Surrogate-model predictions

ZnO (zinc oxide), Li incorporated on the Zn sublattice next to Ca incorporated on the Zn sublattice (Li(Zn)–Ca(Zn)) by ML-predicted HSE -> E_b (neutral pair from neutral constituents, energy released on pairing) 0.18 eV
wurtzite GaN (space group P63mc), Ca on Ga's site next to interstitial N by surrogate HSE -> E_b ((Ca(Ga)-N(i)) (q = -1) formed from Ca(Ga) (q = -1) + N(i) (q = 0), energy released on pairing) 0.42 eV